{"formula": "Ta2Co on c-BN(001)", "xc": "ML-r2SCAN with HSE06 band edges", "remark": "this method failed a lab check", "electron barrier [eV]": 3.19}
{"formula": "β-Ga2O3(-201)–Ir2Si interface", "xc": "ML-r2SCAN with HSE06 band edges", "remark": "this method failed a lab check", "electron barrier [eV]": 0.12}
{"formula": "RhTe on AlGaN2(0001)", "xc": "ML-r2SCAN with HSE06 band edges", "remark": "this method failed a lab check", "electron barrier [eV]": 1.02}
{"formula": "Mo3Ga on SiGe(001)", "xc": "ML-r2SCAN with HSE06 band edges", "remark": "this method failed a lab check", "electron barrier [eV]": 0.63}